1. Be2AsI [P1]: ML-r2SCAN and r2SCAN+rVV10 ε(0) 8
2. NaCa3RuO6 [P1]: ML-r2SCAN and HSE06 ε(0) 14
3. ZnIn2Se4 [I-4]: ML-r²SCAN ε(0) 10
4. Al2GeSe [Pna21]: ML-r²SCAN ε(0) 12
5. CuHgAsS3 [Cc]: ML-r²SCAN ε(0) 19
6. V2SiTe4 [P-1]: ML-r2SCAN and r2SCAN+rVV10 ε(0) 16
7. Ca2Cu3O5 (calcium copper oxide) [Cmmm]: ML-r2SCAN and HSE06 ε(0) 13
8. AmCuPbF12 (americium copper lead fluoride) [P1]: ML-r2SCAN and r2SCAN+rVV10 ε(0) 7
9. Cd(BF4)2 [C2/c]: ML-r²SCAN ε(0) 4.3
10. Ca2Cu2O3 (calcium copper oxide) [C2/m]: ML-r²SCAN ε(0) 9
11. Sn4SeS3 [P-1]: ML-r2SCAN and r2SCAN+rVV10 ε(0) 28
12. TeMoO6 [C2]: ML-r²SCAN ε(0) 21
13. calcium orthogermanate [Cmcm]: ML-r²SCAN ε(0) 10
14. Ca2CrCO6 [P21/c]: ML-r2SCAN+U and HSE06 ε(0) 15
15. Ba7Mn(BO3)6 [R-3]: ML-r2SCAN+U and HSE06 ε(0) 12
16. NpBrI2 [Ibam]: ML-HSEsol ε(0) 10
17. Al3CrCo4S12 [Cmm2]: ML-r2SCAN and r2SCAN+rVV10 ε(0) 12
18. MgAu2O4 (magnesium gold oxide) [R3m]: ML-r²SCAN ε(0) 9
19. BaCuScSeS2 [Cmcm]: ML-r²SCAN ε(0) 18
20. Ti(TeO3)2 [P21/c]: ML-r²SCAN ε(0) 27
21. LiPtO2(PO4)·4H2O [P4/n]: ML-r2SCAN and r2SCAN+rVV10 ε(0) 5.6
22. FeSc2NpO8 (iron scandium neptunium oxide) [P4mm]: ML-r2SCAN+U and HSE06 ε(0) 25
23. CH8N3O4PS [C2/c]: ML-HSE ε(0) 4.8
24. In6Te4Se2S3 [P1]: ML-r²SCAN ε(0) 12
25. Sr2Hf3Fe2SiO12 [P-1]: ML-r2SCAN+U and HSE06 ε(0) 16
26. BaSi7N10 [Pc]: ML-r²SCAN ε(0) 12
27. La4Y2Mo8O23 (lanthanum yttrium molybdenum oxide) [Cmme]: ML-PBEsol+U ε(0) 21
28. ScBiTeS2 [P6322]: ML-r2SCAN and r2SCAN+rVV10 ε(0) 42
29. C8H10O4 [Cmme]: ML-r²SCAN ε(0) 3.7
30. ScGdNiTiO6 [P21]: ML-r2SCAN+U, with HSE06's ε∞ ε(0) 25
31. CsLiAlTlF8 [P-1]: ML-r²SCAN ε(0) 7
32. MgCoO2 (magnesium cobalt oxide) [P21/m]: ML-r2SCAN+U and HSE06 ε(0) 12